Estimates, from a fitted model

ML-estimated modulus of elasticity [GPa]
Ta0.97Nb0.03Si0.94: 301
Mg0.7Al0.3B2: 292
Ti3Si0.87Ge0.13C2: 333
cupric phosphide: 115
Bi3AsO7: 83
Ru2YNbO8: 194
Ni5GeB2: 213
Ti0.52V0.48C: 479